According to ML-r2SCAN, Re3Fe deposited on amorphous ZrO2 (remark: a learned potential made the glass) has a W_sep (unrelaxed) of 2.9 J m⁻².
According to ML-HSE06, a-(GeO2)0.88(MgO)0.12 (remark: a learned potential made the glass) has an estimated bandgap with tail states of 4.5 eV.
At the ML-r²SCAN+rVV10 with HSE06 band edges level, Ru7B3(0001) [P6_3mc] deposited on InGaN2(010) [Pmc2_1] [wurtzite (10-10)] (remark: this method failed a lab check) shows a φBn of 0.1 eV.
According to ML-r²SCAN, averaged at 300 K, over all directions, Be3Zn2Hg12S17 (C2/m) has a mean hole effective mass mh* of 1.0 m₀.
According to ML-r2SCAN, the (11-20) surface of Mg3Nb6Al2ZnRh4 (R3m) has a surface energy γ of 2.1 J m⁻².
According to ML-HSE06 + SOC, Al0.0625Ga0.9375As0.1875Sb0.8125/In0.8125Ga0.1875As0.875Sb0.125 on GaSb(001) (remark: this method failed a lab check) has a valence band discontinuity ΔEv (positive if higher in Al0.0625Ga0.9375As0.1875Sb0.8125) of 0.4 eV.
According to ML-r2SCAN, the a-SiO2/a-HfO2 heterostructure with a ternary oxide interlayer of 75 cation% P and 25 cation% Ca (remark: a learned potential made the glass; this method failed a lab check; the HfO2 is largely crystalline) has a Vt shift of -0.55 V.
At the ML-r²SCAN+rVV10 with HSE06 band edges level, a RbMnF3(100) [Pm-3m]/Zn2SnO4(101) [Imma] [spinel (111)] stack shows a valence band discontinuity ΔEv (positive if higher in RbMnF3) of 0.2 eV.